# Properties predicted by machine learning

With ML-r²SCAN, we obtain for Be2Al2O5 (C2, no. 5) (temperature: 300) an average lattice thermal conductivity κ_L at 300 K without isotope scattering (Boltzmann transport equation, r2SCAN) of 33 W m-1 K-1.
Calculations on CoSi3Rh2 (P-3m1, no. 164) with ML-r²SCAN yield a predicted energy band gap of 0.00 eV.
With ML-r2SCAN+D4, we obtain for Dy4SbO4Br(021) (P-1, no. 2) a specific surface energy of 0.83 J m⁻².
Calculations on a crystalline Ti3AlN4 gate on ZrO2, with 2 O/nm² at the interface with ML-r²SCAN (remark: a learned potential made the glass) yield an unrelaxed work of adhesion of 3.99 J m⁻².
Calculations on Li2O2 (P-6) with ML-HSE yield a predicted energy band gap of 4.50 eV.
With ML-r2SCAN+rVV10, we obtain for Na8Hf21Zr3In12N16 (I-4m2, no. 119) an enthalpy of formation of -1.18 eV atom⁻¹.
With ML-r2SCAN+rVV10, we obtain for a Sn (100) contact to MoSi2N4 monolayer a rigid work of separation of 0.32 J m⁻².
Calculations on iron replacing copper in LaAlCuGeTe3 (P1, no. 1) with ML-r2SCAN with HSE06 band edges (remark: further charges may be stable) yield a transition level ε(+/0) measured from the VBM of 0.57 eV.
With ML-r2SCAN+rVV10, we obtain for amorphous Si63Ni25Zn12 oxide (remark: a learned potential made the glass) a density (d) of 2.97 g/cm3.
Calculations on the M'-GdTaO4 (001)/tetragonal Cu2WS4 (001) interface with ML-r2SCAN+rVV10 with HSE06 band edges (remark: 4f levels left out) yield a hole barrier from GdTaO4 into Cu2WS4 of -1.69 eV.
Calculations on GaIr2O6 (Cmmm, no. 65) with ML-HSE yield a predicted energy band gap of 0.05 eV.
With ML-r2SCAN+D3, we obtain for amorphous Ga-As (36 at.% As, balance Ga) (remark: a learned potential made the glass) a ΔE_form of -0.40 eV atom⁻¹.